{"formula": "intermetallic CuTi2Ni3", "sg": "P4/mmm", "xc": "ML-r2SCAN", "colour CIELAB (L*)": 75.2}
{"formula": "CaLaFe8C2", "sg": "P6/mmm", "xc": "ML-r2SCAN", "colour CIELAB (L*)": 77.6}
{"formula": "rhodium nickel germanide RhNiGe2", "sg": "Pmn2_1", "xc": "ML-r2SCAN", "colour CIELAB (L*)": 77.5}
{"formula": "intermetallic Zr6Co", "sg": "P-31m", "xc": "ML-r2SCAN", "colour CIELAB (L*)": 81.4}
{"formula": "intermetallic Sr2MoAl7", "sg": "P4mm", "xc": "ML-r2SCAN", "colour CIELAB (L*)": 79.8}
{"formula": "Mo2IrAu", "sg": "I4/mmm", "xc": "ML-r2SCAN", "colour CIELAB (L*)": 82.8}
{"formula": "titanium gallium telluride Ti5GaTe2", "sg": "I4/mcm", "xc": "ML-r2SCAN", "colour CIELAB (L*)": 74.9}
{"formula": "strontium copper phosphide SrCu8P4", "sg": "I4/m", "xc": "ML-r2SCAN", "colour CIELAB (L*)": 70.5}
{"formula": "Au5 Ca3 Ir3 Sc6 Zn1", "sg": "Cmm2", "xc": "ML-r2SCAN", "colour CIELAB (L*)": 76.1}
{"formula": "zirconium silver arsenide ZrAg4As4", "sg": "I4/mmm", "xc": "ML-r2SCAN", "colour CIELAB (L*)": 78.3}
{"formula": "calcium gold tin germanide CaAu2SnGe", "sg": "P4/nmm", "xc": "ML-r2SCAN", "colour CIELAB (L*)": 73.8}
{"formula": "hafnium cobalt silicide Hf2CoSi2", "sg": "C2/m", "xc": "ML-r2SCAN", "colour CIELAB (L*)": 75.0}
{"formula": "intermetallic Mo3Al4Sn2", "sg": "C2", "xc": "ML-r2SCAN", "colour CIELAB (L*)": 72.3}
{"formula": "intermetallic Mg4Zn15In", "sg": "P4/mmm", "xc": "ML-r2SCAN", "colour CIELAB (L*)": 95.3}
{"formula": "Ba2ZnAl4Mn3", "sg": "P-4m2", "xc": "ML-r2SCAN", "colour CIELAB (L*)": 77.5}
{"formula": "intermetallic Hf4Sc4In3", "sg": "Immm", "xc": "ML-r2SCAN", "colour CIELAB (L*)": 77.6}